Machine-learning estimates, not calculations

estimated HSE06 predicts that a nearest-neighbor pair of an extra, interstitial lithium atom and substitutional rhenium on the zinc sublattice in wurtzite ZnO [P63mc] has a binding energy associated with Re_Zn(+1) + Li_i(+1) → Re_Zn–Li_i(+2) of -0.51 eV. surrogate HSE06 gives the Mo_Hf-P_O pair in baddeleyite-type HfO2 (remark: shallow levels aren't counted) a +5/+1 transition level relative to the CBM (downward) of 3.89 eV. ML-r2SCAN predicts that migration of interstitial iodine in MgO [Fm-3m] (rock-salt, charge +1) has a migration barrier of 1.07 eV. surrogate HSE06 predicts that a complex of a Pd_Si substitution and a vacant silicon site in c-Si has a stabilization energy of the pair in Pd_Si(-1) + v_Si(-1) → Pd_Si–v_Si(-2) of 3.11 eV. surrogate HSE06 predicts that substitutional S on the C sublattice paired with Ti replacing a C atom in 4H-SiC (remark: shallow levels aren't counted) has a 0/-1 level, VBM-referenced of 3.07 eV. ML-HSE06 predicts that a germanium atom occupying a gallium site paired with tantalum substituting for gallium in beta-Ga2O3 has a binding energy (positive if they attract) (Ge_Ga(+1) + Ta_Ga(+1) → Ge_Ga–Ta_Ga(+2)) of -0.32 eV. estimated HSE06 predicts that a complex of Be on the Al sublattice and the V_O defect at nearest-neighbour separation in alpha-Al2O3 [R-3c] has a complex binding energy, Be_Al(-1) + v_O(+2) → Be_Al–v_O(+1) of 2.01 eV. ML-estimated HSE06 predicts that Sr on the Al sublattice immediately neighbouring B at a site normally held by Al in w-AlN has a stabilization energy of the pair in B_Al(+1) + Sr_Al(+1) → B_Al–Sr_Al(+2) of 0.69 eV. ML-HSE06 predicts that Hf at an Al site paired with a Ta_Al substitution in rhombohedral LaAlO3 [R-3c] (remark: shallow levels aren't counted) has a ε(+2/+1) − E_V of 4.6 eV. ML-predicted HSE06 gives the Li_Ga-N_i complex in wurtzite GaN (remark: shallow levels aren't counted) a transition level above valence band (+1/0) of 1.39 eV. ML-predicted r2SCAN gives the +1 state of mobile interstitial Br in YOF (rhombohedral) a long-range migration barrier of 1.36 eV. surrogate HSE06 gives Mg on Zr's site next to W on Hf's site in Hf0.5Zr0.5O2 in hafnia's polar orthorhombic form, with Hf and Zr in alternate (001) planes (remark: shallow levels aren't counted) a ε(-1/-2) − E_V of 3.87 eV. surrogate HSE06 predicts that a nearest-neighbor pair of W in place of one Zn atom and Te replacing an O atom in crystalline InGaZnO4, with Ga and Zn ordered in rows (remark: shallow levels aren't counted) has a ε(+2/+1) referenced to the valence band edge of 2.58 eV. ML-estimated HSE06 predicts that Nb occupying one Si site immediately neighbouring a single Ti atom replacing Zr in zircon (ZrSiO4) has a binding energy of the pair in charge state -1 of 0.5 eV. ML-HSE06 gives the Ga_La-P_La complex in hexagonal La2O3 a neutral complex dissociation energy of 0.57 eV. surrogate HSE06 gives a single Sr atom replacing Si next to one Nb atom in place of a host Si atom in α-quartz SiO2 a charge-neutral pair binding energy of 3.96 eV. surrogate r2SCAN predicts that Y migration by the interstitial mechanism in Cu2O [Pn-3m] (cuprite, charge +3) has a rate-limiting migration barrier of 0.63 eV. ML-estimated r2SCAN predicts that diffusing Sc interstitials with charge +1 in zinc-blende ZnSe has a migration barrier of 1.17 eV. ML-estimated HSE06 predicts that a nearest-neighbor pair of a C_i interstitial and substitutional Ti on the Si sublattice in β-Si3N4 has a binding energy at E_F = the conduction band's bottom of -0.57 eV. ML-HSE06 predicts that Ba on W's site next to interstitial S in bulk 2H-WS2 has a binding energy (positive if they attract) (Ba_W(0) + S_i(0) → Ba_W–S_i(0)) of 0.95 eV.